These calculated values have been blurred a little, so none is exact.

Applied to P substituting for Si in plane 4 (site 7, 4 Si neighbors) at the a-Ti₀.₅₀Si₀.₅₀/Si interface, wide sample 5, approximate r²SCAN (VASP, unrelaxed) gives the ΔΦ_Bn as about -0.44 eV.
The approximate r²SCAN+rVV10 with HSE06 band edges ΔE_c (SnS relative to Sb₂AsS₂) for SnS(100) deposited on Sb₂AsS₂(20-1) is 0.06 eV.
Going by approximate hybrid DFT (HSE06), the binding energy of the complex for Sn_{In}• + Fᵢ• → (Sn_{In}–Fᵢ)•• (isolated defects minus complex) for a nearest-neighbor Sn_{In}–Fᵢ pair in monoclinic InGaZnO₄ (P2/m, ordered arrangement of the alloy atoms) (remark: Sn_In–F_i(+2) can rearrange into a lower defect; Sn_In–F_i can rearrange into a lower defect; F_i(+1) can rearrange into a lower defect; F_i can rearrange into a lower defect) should be about -0.76 eV.
For a nearest-neighbor B_{Si}–S_{C} pair in 4H-SiC, the (+/0) level relative to the valence band maximum at the approximate hybrid DFT (HSE06) level of theory is about 2.8 eV.
For the metastable (2+/+) level relative to the valence band maximum for N on O's site next to Ti on Hf's site in HfO2 (Pca21), the approximate hybrid DFT (HSE06) value is about 1.52 eV.
If you need the ΔE_c (Na₀.₅Ag₀.₅NbO₃ relative to NaTaO₃) for the NaTaO₃/Na₀.₅Ag₀.₅NbO₃ heterojunction on SrTiO₃(001) (remark: this method failed a lab check: barrier for electrons), approximate dielectric-dependent hybrid+SOC gives about -0.90 eV.
Estimated binding energy of the complex for neutral pair from neutral constituents (isolated defects minus complex) for a nearest-neighbor Mo_{W}–N_{Se} pair in 2H-WSe₂ (P6₃/mmc) (approximate hybrid DFT (HSE06)): about 0.35 eV.
